According to ML-r2SCAN meta-GGA, PbMg on amorphous HfSiO4 with 7 O/nm² between them (remark: a learned potential made the glass) has an unrelaxed work of separation of 2.5 J m-2.
At the ML-r2SCAN meta-GGA level, LaOs2 deposited on SiGe (100) shows an interfacial energy of -0.9 J m-2.